Machine-learned estimates follow: all values approximate what the named method would give, and none is a calculation or measurement. Some random noise has been added.

Turning to Pt at an interstitial site paired with interstitial Cu at nearest-neighbour distance in silicon, the surrogate HSE06 association energy (energy released on pairing, with all species neutral) amounts to 0.7 eV.
Estimated trapping energy (energy released when the neutral cluster binds one more neutral interstitial) for a single Mo interstitial added to a complex of one vacancy and one N on adjoining lattice sites in germanium (surrogate HSE06): 4.7 eV.
At the surrogate HSE06 level, the pair dissociation energy (energy needed to split the neutral pair into isolated neutral defects) for the Ca-on-Si substitution adjacent to the Ni-on-Si substitution in SiGe, ordered as zinc blende (the real alloy is random) is about 0.5 eV.
If you need the interstitial detachment energy (cost of moving the added interstitial far from the cluster, all species neutral) for the defect in germanium made by adding a single Li interstitial to the vacancy-dopant cluster AsV, surrogate HSE06 gives 1.9 eV.
With surrogate HSE06, the binding energy for the first-neighbour pair formed by substitutional Bi on the Ge site and substitutional Na on the Ge site in germanium (remark: all defects neutral) is 2.1 eV.
